ML estimates for materials that may not exist (not first-principles results)

With ML-HSE06, we obtain for amorphous SiScAlLaON (23.4 at.% Si, 10.3 at.% Sc, 4.4 at.% Al, 1.6 at.% La, 38.6 at.% O and 21.7 at.% N) (remark: a learned potential made the glass) a predicted gap with tail states of 4.24 eV.